{"compound": "monoclinic Ga7Pd4Ca3", "space_group": "No. 12", "system": "neutral V_Pd center, Pd-rich chemical potentials", "method": "ML-r2SCAN", "ΔEf [eV]": 1.75}
{"compound": "Ta2Se contact to 1L ZrS2", "method": "ML-r2SCAN+rVV10", "work of separation without relaxation [J/m^2]": 0.43}
{"compound": "β-In0.25Ga1.75O3/β-Al0.75In0.5Ga0.75O3 on β-Al1.5Ga0.5O3(−201)", "method": "an ML model of a dielectric-dependent hybrid + spin-orbit coupling", "remark": "this method failed a lab check", "conduction band offset of β-Al0.75In0.5Ga0.75O3 with respect to β-In0.25Ga1.75O3 [eV]": 0.20}
{"compound": "a-SiYOxNy (Si:Y = 82:18, O:N = 73:27)", "method": "ML-r2SCAN", "remark": "a learned potential made the glass", "low-frequency dielectric constant": 7.6}
{"compound": "rock salt-structured NaCl(110) with an Ag(111) overlayer", "method": "ML-r2SCAN+rVV10 with HSE06 band edges", "electron Schottky barrier [eV]": 2.84}
{"compound": "tetragonal MgCdSe2", "space_group": "No. 122", "system": "(101) surface plane, from the bulk band edges", "method": "ML-HSE06", "valence band maximum below the vacuum level [eV]": 6.76}
{"compound": "crystalline W3TiN4 on top of a-ZrO2, with 4.5 O/nm² at the interface", "method": "ML-r2SCAN", "remark": "a learned potential made the glass; this method failed a lab check", "effective workfunction Φ_eff [eV]": 4.46}
{"compound": "rhombohedral Ni2PtLa", "space_group": "No. 166", "method": "ML-r2SCAN", "predicted bandgap energy [eV]": 0.00}
{"compound": "HfH2/CdS(0001) metal-semiconductor junction", "method": "ML-r2SCAN", "interface energy per unit area [J/m^2]": -0.48}
{"compound": "Mn2Cd3Ga6S14", "space_group": "P3m1", "method": "ML-vdW-DF-cx", "formation energy from the elements [eV/atom]": -0.62}
{"compound": "Ag2BeSiSe4", "space_group": "I-4", "system": "Ag vacancy", "method": "ML-DD-RSH-CAM", "remark": "further charges may be stable", "(0/-) defect level above the top of the valence band [eV]": 0.11}
{"compound": "orthorhombic Pd3TaZn4", "space_group": "No. 47", "method": "ML-r2SCAN", "formation energy from the elements [eV/atom]": -0.35}
{"compound": "amorphous Y84Hf16 oxide", "method": "ML-r2SCAN+rVV10", "remark": "a learned potential made the glass", "Young's modulus of elasticity [GPa]": 118}
{"compound": "monoclinic In16WTe7S16", "space_group": "No. 8", "method": "ML-HSEsol", "predicted bandgap energy [eV]": 1.10}
{"compound": "Ir(111) contact to 1L HfS2", "method": "ML-r2SCAN+rVV10", "work of separation without relaxation [J/m^2]": 1.37}
{"compound": "orthorhombic Mn2GeS4", "space_group": "No. 65", "method": "ML-r2SCAN", "bulk modulus [GPa]": 61}
{"compound": "rock salt-structured CaO(001) with a RuAl(110) overlayer", "method": "ML-r2SCAN+rVV10 with HSE06 band edges", "electron Schottky barrier [eV]": 2.47}
{"compound": "Ta13W3", "space_group": "Amm2", "system": "(011) surface", "method": "ML-r2SCAN+rVV10", "surface energy σ [J/m^2]": 3.22}
{"compound": "monoclinic Mn4Mg3Ca9Te12S4", "space_group": "No. 6", "method": "ML-r2SCAN", "predicted bandgap energy [eV]": 1.80}
{"compound": "orthorhombic IrGa4In2Mg3Ca4", "space_group": "No. 25", "method": "ML-r2SCAN", "formation energy from the elements [eV/atom]": -0.47}
{"compound": "τ-Co21Ta2B6", "method": "ML-r2SCAN", "direction-averaged coefficient of linear thermal expansion (CLTE) at 300 K [ppm/K]": 9.9}
{"compound": "W3Cr on top of a-ZrO2, with 7 O/nm² at the interface", "method": "ML-r2SCAN", "remark": "a learned potential made the glass; this method failed a lab check", "effective workfunction Φ_eff [eV]": 4.28}
{"compound": "rhombohedral Cu12As5", "space_group": "No. 155", "system": "(12-32) surface plane", "method": "ML-r2SCAN+rVV10", "surface energy σ [J/m^2]": 0.97}
{"compound": "amorphous SiO2/HfO2 with an oxide layer of 50% Sr and 50% Tc", "method": "ML-r2SCAN", "remark": "a learned potential made the glass; this method failed a lab check; the HfO2 is largely crystalline", "Vth shift [V]": -0.732}
{"compound": "orthorhombic MgF2·H2Te", "space_group": "No. 62", "system": "(102) surface plane", "method": "ML-r2SCAN+rVV10", "surface energy σ [J/m^2]": 0.36}
{"compound": "amorphous Ge13In28Te26S33", "method": "ML-r2SCAN", "remark": "a learned potential made the glass", "low-frequency dielectric constant": 20.2}
{"compound": "amorphous Si20Sb80", "method": "an ML model of a learned potential", "mass density ρm [g/cc]": 5.30}
{"compound": "cubic PtYCa", "space_group": "No. 216", "system": "Ca and Y on each other's sites, charge: 0", "method": "ML-r2SCAN", "ΔE for site exchange of a nearby atom pair [eV]": -0.27}
{"compound": "monoclinic W2InAgO8", "space_group": "No. 13", "system": "Nb_W center, in the growth regime where the defect forms most readily", "method": "ML-r2SCAN with HSE06 band edges", "remark": "further charges may be stable", "defect formation energy E^f for a mid-gap Fermi level [eV]": 0.71}
{"compound": "orthorhombic VErB4", "space_group": "No. 55", "method": "ML-PBEsol", "bulk modulus [GPa]": 223}
{"compound": "zirconium in aluminum at 800 K", "method": "ML-r2SCAN", "grain-boundary segregation free energy ΔG_seg [eV]": -0.43}
{"compound": "Th2BN", "space_group": "R-3m", "method": "ML-HSE06", "predicted bandgap energy [eV]": 0.00}